Predictions of a model fitted to DFT for materials that may not exist.

| crystal | space group | method | result |
|---|---|---|---|
| Ba1 Co2 O8 P2 (01-15) surface | R-3, No. 148 | ML-r2SCAN+U | average surface stress (f_xx + f_yy)/2 (positive in tension) 0.88 N/m |
| C15H18N4O2 | P-1, No. 2 | ML-r²SCAN | cohesion energy 4.76 eV per atom |